Calculated results with some random noise added

Task: estimate the approximate HSE result for the silicon–magnesium complex (Si(B)–Mg(B)) in hexagonal boron nitride.
Answer: (2+/+) thermodynamic transition level above the valence band edge 0.23 eV

Q: What does approximate HSE give for Ti on Hf's site next to a vacancy of O in HfO2 (space group Pca21)?
A: The (+/-) thermodynamic transition level above the valence band edge is 4.18 eV.

Task: estimate the approximate HSE result for the vacancy–rhenium complex (V(Se)–Re(W)) in 2H-tungsten(IV) selenide.
Answer: (+/0) thermodynamic transition level above the valence band edge 0.79 eV